AgHf2N3 in No. 152
functional: ML-HSE06
high-frequency dielectric constant: 7.88

ordered Ge0.5Sn0.5Se2 in No. 82
functional: ML-r2SCAN
r2SCAN-calculated ε_inf: 7.00

CaTiSnO5 in No. 8
functional: ML-HSE06
high-frequency dielectric constant: 3.94

Pu3NpTa12Tl8O48 in No. 2
functional: ML-r2SCAN
r2SCAN-calculated ε_inf: 5.28

Ba2MgSe3 in Pnma
functional: ML-r²SCAN and r²SCAN+rVV10
high-frequency dielectric constant: 5.04

ordered Sn0.5Ge0.5S2 in No. 84
functional: ML-r2SCAN
high-frequency dielectric constant: 4.82

Ba2CaZrH2O4 in No. 123
functional: ML-r2SCAN
r2SCAN-calculated ε_inf: 4.08

Bi2OSe2 in No. 12
functional: ML-HSE06
high-frequency dielectric constant: 9.7

Sr3Tl2SiAu6F30 in No. 126
functional: ML-r2SCAN
r2SCAN-calculated ε_inf: 2.61

Sr2CoMoO6 in No. 225
functional: ML-HSE06
high-frequency dielectric constant: 4.86

Na2UTeO7 in P21/c
functional: ML-r2SCAN
r2SCAN-calculated ε_inf: 3.61

CsKCuBi in Pmn21
functional: ML-r2SCAN
r2SCAN-calculated ε_inf: 7.47

CsMgB3Cl8F4 in No. 161
functional: ML-r2SCAN
r2SCAN-calculated ε_inf: 2.23

Ca7Ni12MnO32 in Cm
functional: ML-r²SCAN+U and HSE06
high-frequency dielectric constant: 5.61

Ga2HfTaN5 in No. 33
functional: ML-r2SCAN
high-frequency dielectric constant: 7.26

MgWO4 in No. 88
functional: ML-r²SCANh
high-frequency dielectric constant: 3.82

Ra8Bi4O17 in No. 8
functional: ML-r2SCAN
high-frequency dielectric constant: 4.76

Na2In9Sn2B3N14 in No. 139
functional: ML-r2SCAN
r2SCAN-calculated ε_inf: 7.11

AsHgPS4 in No. 12
functional: ML-r2SCAN
r2SCAN-calculated ε_inf: 6.69

NaFeGe2O6 in No. 15
functional: ML-r²SCANh
high-frequency dielectric constant: 3.48

BiSb7O19 in Pc
functional: ML-r²SCAN+U
high-frequency dielectric constant: 4.34

K2SrV4O12 in No. 123
functional: ML-r2SCAN
high-frequency dielectric constant: 3.13

ZrSnO3 in R3m
functional: ML-r2SCAN
r2SCAN-calculated ε_inf: 5.35

CaMnSe2 in No. 164
functional: ML-r²SCAN and r²SCAN+rVV10
high-frequency dielectric constant: 6.54

Ba3Na2MgPI7 in No. 166
functional: ML-HSE06
high-frequency dielectric constant: 4.01

CsInS2 in P-62c
functional: ML-r²SCAN and r²SCAN+rVV10
high-frequency dielectric constant: 4.32

MgGeF6 in R-3
functional: ML-PBEsol+U
high-frequency dielectric constant: 2.04

CaC3H in P1
functional: ML-HSE06
high-frequency dielectric constant: 6.05

CdGeTeO6 in No. 149
functional: ML-HSE06
high-frequency dielectric constant: 3.59

La3AgSiSe7 in No. 173
functional: ML-r²SCAN and r²SCAN+rVV10
high-frequency dielectric constant: 7.54

SrGaWO5 in No. 15
functional: ML-HSE06
high-frequency dielectric constant: 4.60

KCl·2H2O in No. 14
functional: ML-r²SCAN and r²SCAN+rVV10
high-frequency dielectric constant: 2.20